ML-HSE06 with spin–orbit coupling predicts that the junction between Si0.6875Ge0.3125 and Si0.9375Ge0.0625 on a (110) ZnSe substrate (remark: this method failed a lab check) has a valence band step from Si0.9375Ge0.0625 to Si0.6875Ge0.3125 of 0.14 eV.
ML-r²SCAN predicts that Ce3(PS4)4 (P3221) has a predicted band-gap energy of 0.71 eV.
ML-r²SCAN with HSE06 band edges gives InP(110) covered by Y2C (remark: this method failed a lab check) an n-type Schottky barrier height of 0.13 eV.
ML-r²SCAN+rVV10 with HSE06 band edges predicts that a film of I41md NbP(001) on I-42m Zr3GeO8(001), coincidence cell 2 (remark: this method failed a lab check) has an n-type Schottky barrier height of 1.39 eV.
ML-r²SCAN+D3 predicts that amorphous Ge17Si14As13S45Se11 (remark: a learned potential made the glass) has a formation energy per atom (ΔE_f) of -0.33 eV/atom.
ML-r²SCAN+rVV10 predicts that SrCa7O8 (P-3) has an incompressibility of 115 GPa.
ML-HSE06 predicts that the (100) surface of lanthanum zinc sulfide (La2ZnS4) (I4/mcm) (from the bulk band edges) has a VBM depth below vacuum of 6.43 eV.
ML-r²SCAN predicts that a neutral O-site vacancy in tin iridium oxide (SnIrO4) (P21/c) (O-rich) has an E_form of 3.73 eV.